Provenance: each value below was estimated by a machine-learned model emulating the named method, and none was calculated or measured. Some random noise has been added.

Applied to a bromine-on-nitrogen substitution adjacent to a chlorine-on-nitrogen substitution in h-BN, estimated HSE06 hybrid DFT gives the association energy for neutral defects (energy released on pairing) as 3.5 eV.
Here the binding energy Eb for neutral defects (positive means attraction) for the vacancy-C pair (V_La–C_La) in rhombohedral LaAlO₃ is given by estimated HSE06 hybrid DFT as 4.1 eV.
For the binding energy of the complex for neutral defects (energy released on pairing) of the Se$_{\mathrm{O}}$–F$_{\mathrm{O}}$ complex in wurtzite zinc oxide (P6$_{3}$mc, hexagonal), estimated HSE06 hybrid DFT yields -0.3 eV.
The short answer is that the estimated HSE06 hybrid DFT pairing energy (positive = bound) for neutral defects for interstitial N next to interstitial Pd in alpha-SnO (P4/nmm) is 0.99 eV.
Q: What is the estimated HSE06 hybrid DFT binding energy (positive if they attract) (between neutral defects) for Ga on Sn's site next to interstitial Zn in rutile SnO2 (P42/mnm)? A: about 3.3 eV.
Property: pairing energy (energy released on pairing) for neutral defects; system: the H(S)–Li(i) center in molybdenite (MoS2) (No. 194); estimated HSE06 hybrid DFT value: 1.32 eV.
